Learned estimates of DFT results for possibly hypothetical materials (not simulated directly):

1. GdBa2Cl7 (P21/c): ML-r2SCAN+rVV10 and r2SCAN position of the strongest infrared absorption band 168 cm⁻¹
2. SnNi18CdMn2O24 (Cm): ML-PBEsol+U position of the strongest infrared absorption band 452 cm⁻¹
3. Cu2SbAs3 (Cmc21): ML-r²SCAN position of the strongest infrared absorption band 226 cm⁻¹
4. ZnBiAlTeS3 (C2/c): ML-r2SCAN+rVV10 and r2SCAN position of the strongest infrared absorption band 372 cm⁻¹
5. HgNaF3 (Pm-3m): ML-r²SCAN position of the strongest infrared absorption band 287 cm⁻¹
6. Pb4RbCsCl10 (C2): ML-r2SCAN+rVV10 and r2SCAN position of the strongest infrared absorption band 86 cm⁻¹
7. NaLi3BaS4 (Ama2): ML-r²SCAN position of the strongest infrared absorption band 330 cm⁻¹
8. GaHF4 (Immm): ML-r2SCAN+rVV10 and r2SCAN position of the strongest infrared absorption band 2641 cm⁻¹